Note: every value here is a machine-learned estimate of the named method's result; none was calculated or measured. Some random noise has been added.

Here the interfacial work of separation for the Ru(0001)/BaO-terminated BaZrO3(001) stack with 1.2e15 atoms/cm² of B between the layers (remark: this method failed a lab check: a work of adhesion's change between two substrates) is given by estimated r2SCAN+rVV10 as 1.9 J m⁻².
In the case of Bi(0001) on NiGe(011) with O at a dose of 8.4e14 cm^-2 between them (remark: not checked against measurements), the work of separation after relaxation from estimated r²SCAN is about 0.63 J m⁻².
For RuAl(110) on YF3(001) with C impurities at 9.2e14 cm⁻² between them (remark: this method failed a lab check: a work of adhesion's change between two substrates), the impurity-modified work of separation expected from estimated r2SCAN+rVV10 is 0.9 J m⁻².
For a system consisting of Sr(111)/N-terminated Ta2N(-12-11) with F impurities at 1.1e15 cm⁻² between film and substrate (remark: not checked against measurements), the estimated r²SCAN work of separation (relaxed separated slabs minus the joined interface, per unit area, with the impurity on its preferred side) is about 0.9 J m⁻².
Within the estimated r²SCAN approximation, the relaxed interfacial work of separation for Pb(111) in contact with Zr-terminated Zr2SnC(0001) across an interface containing 1.29 ML of Cl (remark: not checked against measurements) takes the value 0.74 J m⁻².
The relaxed interfacial work of separation obtained with estimated r²SCAN for an overlayer of Mo(110) on tetragonal zirconia-structured HfO2(101) with 3/4 ML of O at the buried interface (remark: not checked against measurements) is 1.0 J m⁻².
For Al(001) on Mo2C(110) with Si at an areal density of 2.5 nm^-2 where the two meet (remark: not checked against measurements), we find the estimated r²SCAN impurity-modified work of separation to be 2.8 J m⁻².
Applied to the In(101)-on-LaGaO3(120) interface carrying F at an areal density of 13.5 nm^-2 (remark: this method failed a lab check: a work of adhesion's change between two substrates), estimated r2SCAN+rVV10 gives the relaxed separation energy per unit area as 1.5 J m⁻².
